ML-DFT (r2SCAN) predicts that Si$_{2}$Ag$_{2}$HgTe$_{2}$Se$_{4}$ (Cm, No. 8) (remark: without LO-TO splitting) has a highest zone-center phonon frequency of 444 cm-1. ML-DFT (r2SCAN) predicts that VIrRhAu (Fmm2) has a plasma frequency of 3.82 eV. an ML model of the study of a defect (r2SCAN+rVV10, against HSE06's band edges) predicts that interstitial H in Ag2CdGeTe4 (I-4) (remark: further charges may be stable) has a defect's formation energy in mid-gap, under the growth that favours it of 1.61 eV. ML-r2SCAN and HSE06 predicts that Rb$_{4}$HgSi$_{2}$O$_{7}$ (P$\bar{1}$, No. 2) has an electronic permittivity of 2.59.